Estimates, from a fitted model

# ML-estimated highest phonon frequency [wavenumbers]; ML-estimated shear modulus [GPa]; ML-estimated total thermal conductivity [W/(m K)]; ML-estimated hardness [GPa]; ML-estimated characteristic Debye temperature [K]
P₂PtS₇, 560, 12.5, 5.9, 1.69, 209
Cs₂NaNiC₆N₆, 2200, 10.6, 1.55, 2.26, 218
RuWO₄, 820, 88, 7.3, 11.6, 475
LuKO₂, 500, 60, 5.8, 4.63, 391
Ni₃S₃O₁₀Li₂, 1100, 40.2, 3.69, 4.48, 486
Ta₅Ge₆, 280, 97, 9.8, 8.5, 347
FeLuB₄, 920, 171, 22.7, 20.8, 680
AuSrF₅, 580, 14.7, 1.21, 1.86, 208